Predictions of a model fitted to DFT for possibly hypothetical materials:

ML-DD-RSH-CAM predicts that Va_O in Cu3TiNb3O11 [R-3c] (remark: further charges may be stable) has a (0/-1) charge transition level above the VBM of 2.07 eV.

ML-DFT (r2SCAN) predicts that a TiPdGe/Ga2AsSb(110) Schottky junction has a specific interfacial energy of 0.73 J/m2.

ML-DFT (r2SCAN) gives the Ge_Zr–Zr_Ge double antisite in Zr2TiGeC2 [P63/mmc] (charge: 0) a formation energy of a pair of neighbouring anti-site defects of 5.42 eV.

ML-DFT (r2SCAN) predicts that Sc2NbZn2Ir2Pt [Pmm2] has a shear modulus G of 55 GPa.

ML-r²SCAN+rVV10 predicts that WSe2(0001) [P63/mmc] on a TlInSe2(110) [I4/mcm] substrate (remark: this method failed a lab check) has a work of separation of 0.25 J/m2.

ML-DFT (r2SCAN) predicts that Y2Fe3Si [R-3m] has a formation energy from the elements of -0.23 eV atom⁻¹.

ML-r²SCAN with HSE06 band edges gives N_Se in YCuSe2 [C2/m] (Δμ at the growth limit of lowest defect ΔHf) (remark: further charges may be stable) a defect formation energy with EF halfway between the VBM and CBM of 2.01 eV.

ML-hybrid DFT (HSE06) predicts that Cr_Zn in CdZn3Te4 [P-43m] (remark: further charges may be stable) has a (0/-1) charge transition level above the VBM of 1.30 eV.